At the ML-r²SCAN level, Br in the Ti matrix (T = 600 K) shows an intergranular segregation free energy of -0.54 eV.
According to ML-r2SCAN+rVV10, bilayer In2GeI2 (remark: this method failed a lab check) has a separation energy per unit area of 0.215 J/m2.
At the ML-r²SCAN level, Na3InAs2Se6 (Cmc2_1) shows an enthalpy of formation of -0.75 eV atom⁻¹.
According to ML-r²SCAN, a neutral missing germanium atom (VGe) in Sr9Si10Ge20Pd6 (Pmma) (Ge-rich) has an E_f of 0.60 eV.
According to ML-r²SCAN, crystalline La on amorphous Al2O3 with 2 O/nm² between them (remark: a learned potential made the glass; this method failed a lab check) has an effective work function of 3.29 eV.
According to ML-r²SCAN, the (11-20) surface plane of Sr3GeO (R-3m) has a surface energy of 0.68 J/m2.
According to ML-r²SCAN, a neutral missing oxygen atom (VO) in Ba2NiTeO6 (P-1) (O-rich) has an E_f of 3.22 eV.
According to ML-r2SCANh, Ca7GaMo8O32 (P1) has an estimated band gap of 1.33 eV.
According to ML-r2SCAN+rVV10, a dilute Ru solute in Sb (R-3m) has an E_sol relative to the pure solute element of 1.32 eV.
According to ML-r2SCAN+rVV10, antimony (0001) on a Mo-terminated molybdenum diboride (0001) substrate (remark: this method failed a lab check) has an interface separation energy of 2.06 J/m2.
At the ML-r2SCAN+rVV10 level, AgMg(110) on Al2O3(01−12) (corundum structure) (remark: this method failed a lab check) shows an interface separation energy of 1.25 J/m2.
According to ML-r2SCAN+rVV10 with HSE06 band edges, P-3m1 NiTe2(0001) on R-3m KLuS2(10-14) (remark: this method failed a lab check) has an n-type SBH of 2.19 eV.
According to ML-r²SCAN, Sc3AuO6 (P-1) has a high-frequency dielectric constant of 5.20.
According to ML-r²SCAN, GaSi3Ru4O (P-62c) has a modulus of rigidity of 106 GPa.
At the ML-r²SCAN level, the (230) surface plane of Sc3S (Pnma) shows a work function of 3.25 eV.
At the ML-r²SCAN level, the (010) surface plane of Ra(GaF4)F (Pmn2_1) shows an ionisation energy of 8.77 eV.
At the ML-r2SCAN+rVV10 level, the rhombohedral KYS2 (0001)/tin selenide (100) [Pnma] interface (remark: this method failed a lab check) shows a work of separation per unit area of 0.27 J/m2.
According to ML-r2SCAN+rVV10 with HSE06 band edges, monolayer GaTe on VSe2 (remark: this method failed a lab check) has an n-type SBH of 1.41 eV.
At the ML-RPBE level, the (0001) surface of Na2Pu2MgTlVO12 (R-3) shows a RPBE ΔE_ads(*H) of -1.09 eV.
At the ML-r2SCAN with HSE06 band edges level, a tantalum-on-thorium substitution (TaTh) in Cs4ThMo4O16 (C2/c) (in the growth limit that most favours this defect) (remark: further charges may be stable) shows a ΔHf (EF = E_VBM + Eg/2) of 0.60 eV.
At the ML-r2SCAN+rVV10 level, the antimony (0001)/MoSSe monolayer (S side down) contact shows an unrelaxed W_sep of 0.26 J/m2.
According to ML-r2SCAN+rVV10, Al8NAs7 (F-43m) has a modulus of rigidity of 45.9 GPa.
At the ML-r2SCAN+rVV10 level, K2Nb2Si3PH3O12 (P2_1/c) (remark: without LO-TO splitting) shows an ω_max(Γ) of 3060 cm^-1.
According to ML-HSE06, the (100) surface of Zn3Cd12SbTe15S2 (P21/m) (from the bulk band edges) has an ionisation energy of 5.40 eV.